# Properties predicted by machine learning for real and hypothetical materials

ML-r2SCAN+rVV10 with HSE06 band edges run on orthorhombic K2S3(100) on trigonal BaMg2Bi2(10-11) finished: valence band offset of K2S3 with respect to BaMg2Bi2 = -2.0 eV
ML-r2SCAN+rVV10 with HSE06 band edges run on rhombohedral Ca2AsI(10-14) on cubic Cu3NbS4(110), lattice match 2 finished: valence band offset of Ca2AsI with respect to Cu3NbS4 = 1.0 eV